Surrogate-model predictions

Compound; Theory; Remark; Result
Ni2In3 (0001) deposited on Ru7B3 (0001); ML-estimated r²SCAN+rVV10; -; ideal work of separation (W_sep) 3.36 J m⁻²
Pt2Si3 (0001) deposited on ZrRu (111); ML-estimated r²SCAN+rVV10; -; ideal work of separation (W_sep) 4.1 J m⁻²
Hf3Si2 (100) deposited on Mo2N (100); ML-estimated r²SCAN+rVV10; -; ideal work of separation (W_sep) 3.4 J m⁻²
calcium hexaboride-structured YB6 (111) covered by Rh (001); ML-estimated r²SCAN+rVV10; this method has passed no lab check, and failed one on pairs that react; separation work 3.8 J m⁻²
Pm-3m BaSnO3(100) on P-3m1 SrZn2P2(10-11); ML-estimated r²SCAN+rVV10; -; ideal work of separation (W_sep) 1.43 J m⁻²
CoSi (100) deposited on Nd (0001); ML-estimated r²SCAN+rVV10; -; ideal work of separation (W_sep) 3.35 J m⁻²
MoC (11-20) deposited on Ga (100); ML-estimated r²SCAN+rVV10; -; ideal work of separation (W_sep) 2.8 J m⁻²
I41md NbAs(001) on I4/mmm Ca4Sb2O(001); ML-estimated r²SCAN+rVV10; this method failed a lab check: work of separation; ideal work of separation (W_sep) 2.03 J m⁻²
Zr (0001) deposited on RbSmO2 (0001); ML-estimated r²SCAN+rVV10; this method failed a lab check: work of separation; ideal work of separation (W_sep) 0.38 J m⁻²
FeNi (001) deposited on Bi (01-12); ML-estimated r²SCAN+rVV10; -; ideal work of separation (W_sep) 2.36 J m⁻²
Ba2PdF6 (100) deposited on ZnRh2O4 (100); ML-estimated r²SCAN+rVV10; -; ideal work of separation (W_sep) 1.66 J m⁻²
SrUO4 (01-12) deposited on YOF (0001); ML-estimated r²SCAN+rVV10; -; ideal work of separation (W_sep) 1.12 J m⁻²
SrMg2Sb2 (0001) deposited on MgF2 (101); ML-estimated r²SCAN+rVV10; -; ideal work of separation (W_sep) 0.59 J m⁻²
YGe (111) deposited on Ru (0001); ML-estimated r²SCAN+rVV10; -; ideal work of separation (W_sep) 3.39 J m⁻²
Cu2ZnGeS4 (110) deposited on Bi2GeTe4 (0001); ML-estimated r²SCAN+rVV10; -; ideal work of separation (W_sep) 0.31 J m⁻²
RuAl2 (001) deposited on BaTe3 (101); ML-estimated r²SCAN+rVV10; -; ideal work of separation (W_sep) 1.16 J m⁻²
Zr3O (11-23) deposited on TaO2 (100); ML-estimated r²SCAN+rVV10; -; ideal work of separation (W_sep) 2.7 J m⁻²
Sb2Te2Se (0001) deposited on AlNbO4 (110); ML-estimated r²SCAN+rVV10; -; ideal work of separation (W_sep) 0.34 J m⁻²
CoSn2 (101) deposited on Nb5Se4 (100); ML-estimated r²SCAN+rVV10; -; ideal work of separation (W_sep) 0.77 J m⁻²
Pnnm PtGe2(110) on Pm-3m YPd3(110); ML-estimated r²SCAN+rVV10; -; ideal work of separation (W_sep) 3.09 J m⁻²
Li (111) deposited on CoGa (110); ML-estimated r²SCAN+rVV10; -; ideal work of separation (W_sep) 1.99 J m⁻²
orthorhombic perovskite-structured LaScO3 (010) covered by Ca (001); ML-estimated r²SCAN+rVV10; this method failed a lab check: a work of adhesion's change between two substrates; separation work 1.72 J m⁻²
P-3m1 Ge2As2Te5(0001) on P21/c XeF3(10-1); ML-estimated r²SCAN+rVV10; -; ideal work of separation (W_sep) 0.78 J m⁻²
Fm-3m TbTe(100) on C2/m TiO(201); ML-estimated r²SCAN+rVV10; -; ideal work of separation (W_sep) 1.77 J m⁻²
PaIr3 (100) deposited on As2Te3 (100); ML-estimated r²SCAN+rVV10; this method failed a lab check: work of separation; ideal work of separation (W_sep) 3.16 J m⁻²
V3Ge (110) deposited on hexagonal La (0001); ML-estimated r²SCAN+rVV10; -; ideal work of separation (W_sep) 3 J m⁻²
CdSnAs2 (110) deposited on NaBr (100); ML-estimated r²SCAN+rVV10; -; ideal work of separation (W_sep) 0.27 J m⁻²
CaTiO3 (010) deposited on cubic LaAlO3 (110); ML-estimated r²SCAN+rVV10; -; ideal work of separation (W_sep) 1.99 J m⁻²
I4/mmm MoSi2(001) on P-421c Pd4S(001); ML-estimated r²SCAN+rVV10; -; ideal work of separation (W_sep) 4.53 J m⁻²
Fm-3m Pb(100) on P63/mmc Na3P(0001); ML-estimated r²SCAN+rVV10; this method failed a lab check: work of separation; ideal work of separation (W_sep) 0.63 J m⁻²
TaSb2 (10-1) deposited on PbCl2 (100); ML-estimated r²SCAN+rVV10; this method failed a lab check: work of separation; ideal work of separation (W_sep) 0.28 J m⁻²
YNi2 (110) deposited on CuBr (110); ML-estimated r²SCAN+rVV10; this method failed a lab check: work of separation; ideal work of separation (W_sep) 2.06 J m⁻²